A fitted model's guesses for materials that may not exist (not first-principles results):

ML-DFT-r2SCAN gives the (100) surface of ZnGa₂O₄ (zinc gallium oxide) in P4₁22 (from the bulk band edges) an ionisation energy of 6.91 eV.
ML-r2SCAN+rVV10 predicts that the (001) surface of BO₁₀PPb₆ in Pmmn (from the bulk band edges) has an ionisation energy of 5.58 eV.
ML-DFT-HSE06 gives the (010) surface of Zn2AuF5 in C2/c (from the bulk band edges) an ionisation energy of 7.10 eV.
ML-DFT-r2SCAN gives the (112̄4) surface of HgIO₆Sc in P3̄1c (from the bulk band edges) an ionisation energy of 7.31 eV.
ML-DFT-HSE06 gives the (100) surface of AgCr3S5 in C2/m (from the bulk band edges) an ionisation energy of 5.88 eV.
ML-DFT-HSE06 predicts that the (111̄) surface of AgAs₂AuS₂ in C2/c (from the bulk band edges) has an ionisation energy of 5.56 eV.
ML-r2SCAN+rVV10 predicts that the (110) surface of Na₂LiY₃I₁₂ (sodium lithium yttrium iodide) in P2₁/c (from the bulk band edges) has an ionisation energy of 6.66 eV.
ML-DFT-HSE06 gives the (112̄0) surface of Ca₂Re₆Te₁₁ (calcium rhenium telluride) in R3̄c (from the bulk band edges) an ionisation energy of 4.87 eV.